Approximate values: calculated results with some random noise added.

We consider S substituting for N at the Al0.25Ga0.75N/GaN(0001) heterointerface (areal density 2.85 × 10¹⁴ cm⁻²), for which the approximate r2SCAN segregation energy (from the interior of Al0.25Ga0.75N) is -0.21 eV.
Modelling B in place of Ge or Si at the interface of Si0.75Ge0.25 on Si(110) (1.19×10¹⁴ per cm²) (remark: the alloy is an ordered stand-in) with approximate HSE06, one finds that the segregation energy (from the interior of Si) is -0.11 eV.
Method: approximate HSE06; property: segregation energy (from the interior of Si); structure: Mg_Ge or Mg_Si at the interface between Si and the Si0.75Ge0.25(001) substrate (areal density 1.66 × 10¹⁴ cm⁻²) (remark: the alloy is an ordered stand-in); value: -0.3 eV.
With the approximate r2SCAN functional, the segregation energy (from the interior of Si) for substitutional P on Ge or Si sites at the Ge/Si(001) interface (areal density 1.69 × 10¹⁴ cm⁻²) works out to 0.07 eV.
Approximate HSE06 | silicon substituted for aluminum or gallium at the interface between Al0.5Ga0.5As and the GaAs(001) substrate (areal density 1.56 × 10¹⁴ cm⁻²) | segregation energy (from the interior of Al0.5Ga0.5As) | about 0.05 eV
For the segregation energy (from the interior of Si) of Ga_Ge or Ga_Si at the Si0.5Ge0.5/Si(110) interface (areal density 1.19 × 10¹⁴ cm⁻²) (remark: the alloy is an ordered stand-in), approximate HSE06 yields about -0.34 eV.
[approximate r2SCAN] The segregation energy (from the interior of GaP) for the oxygen interstitial defect at the interface formed by GaP on the (001) face of silicon (areal density 0.84 × 10¹⁴ cm⁻²) is -1.57 eV.
The approximate r2SCAN segregation energy (from the interior of InP) for iron substituted for gallium or indium at the interface between In0.5Ga0.5As and the InP(001) substrate (areal density 1.43 × 10¹⁴ cm⁻²) is about -0.02 eV.
Approximate r2SCAN predicts the segregation energy (from the interior of Al0.25Ga0.75As) for germanium substituted for aluminum or gallium at the interface between Al0.25Ga0.75As and the GaAs(001) substrate (areal density 0.78 × 10¹⁴ cm⁻²) to be about -0.05 eV.
Result for substitutional P on Ge or Si sites at the Ge/Si(111) interface (areal density 1.95 × 10¹⁴ cm⁻²), approximate r2SCAN level, segregation energy (from the interior of Ge): -0.3 eV.
For an interfacial Be impurity occupying the Al, Ga or In site in the In0.5Al0.5P-on-In0.5Ga0.5P(001) heterostructure (areal density 0.78 × 10¹⁴ cm⁻²), the segregation energy (from the interior of In0.5Ga0.5P) expected from approximate r2SCAN is 0.01 eV.
[approximate r2SCAN] The segregation energy (from the interior of Al0.25Ga0.75N) for beryllium substituted for aluminum or gallium at the interface between Al0.25Ga0.75N and the GaN(0001) substrate (areal density 2.85 × 10¹⁴ cm⁻²) is about -0.1 eV.
The predicted segregation energy (from the interior of Al0.25Ga0.75N) for As in place of N at the interface of Al0.25Ga0.75N on GaN(0001) (2.85×10¹⁴ per cm²), using approximate r2SCAN, is -0.4 eV.
With exchange and correlation described by approximate r2SCAN, the segregation energy (from the interior of Si0.75Ge0.25) for the sodium interstitial defect at the interface formed by Si0.75Ge0.25 on the (110) face of silicon (areal density 0.6 × 10¹⁴ cm⁻²) (remark: the alloy is an ordered stand-in) is 0.00 eV.
Q: What is the approximate HSE06 segregation energy (from the interior of Si) for substitutional Bi on the Si site at the GaP/Si(001) interface (areal density 1.69 × 10¹⁴ cm⁻²)? A: 0.05 eV.
With approximate HSE06, the segregation energy (from the interior of Si) for substitutional Se on Ge or Si sites at the Ge/Si(111) interface (areal density 1.95 × 10¹⁴ cm⁻²) is -0.02 eV.
For a system consisting of the Cl interstitial at the interface between the Si layer and the underlying Si0.75Ge0.25(001) (areal density 0.83 × 10¹⁴ cm⁻²) (remark: the alloy is an ordered stand-in), the approximate r2SCAN segregation energy (from the interior of Si) is about -0.06 eV.
